Surrogate-model predictions

- Nb$_4$N$_5$(100) (I4/m)/Ca$_4$P$_2$O(001) (I4/mmm) interface: ML-r2SCAN+rVV10 (remark: this method failed a lab check: work of separation) work of separation 1.34 J/m²
- TaN(10-11) (P-6m2)/Ti$_2$GaN(0001) (P6$_3$/mmc) interface: ML-r2SCAN+rVV10 work of separation 4.33 J/m²
- I41/amd TbVO4(100) on P21/c NdCuS2(001): ML-r2SCAN+rVV10 work of separation 0.91 J/m²
- Fm-3m Pt(110) on Cmcm La3TaO7(110): ML-r2SCAN+rVV10 (remark: this method failed a lab check: work of separation) work of separation 1.61 J/m²